Surrogate-model predictions

[ML-predicted r2SCAN+rVV10] P6/mmm TaB2(10-11) grown on Fm-3m HoS(100): work of separation = 1.66 J/m²
[ML-predicted r2SCAN+rVV10] Pm-3m TiRu(100) grown on Pm-3m YPd3(100): work of separation = 4.57 J/m²
[ML-predicted r2SCAN+rVV10] P63/mmc NiSb(0001) grown on C2/c MgGeO3(11-1) (remark: this method failed a lab check: work of separation): work of separation = 1.83 J/m²
[ML-predicted r2SCAN+rVV10] Fm-3m BaF2(111) grown on Fm-3m HfO2(111): work of separation = 0.65 J/m²